Estimates, from a fitted model

Table. ML-estimated enthalpy of formation from the elements [eV per atom].
NaPrH4 | -0.52
Ga1 O2 V1 | -2.10
Ag2 Br3 I2 In1 | -0.64
Al1 Ni2 Si1 | -0.55
HoBrO | -3.29
In1.63Al0.37O3 | -2.18
YNd0.7Tb0.3O2.992 | -3.84
Ca6ZrTe8 | -1.65
Cu1 I2 | -0.23
Cu3 O1 | -0.35
cubic Ge1 H6 K2 (Fm-3m, cubic) | -0.13
TlNaS2 | -0.69
Au2 F8 Sr1 | -1.98
C2/m Si3H2O7 | -2.58
Al2 In1 Pd1 | -0.48
O11Pr2Se4 | -1.88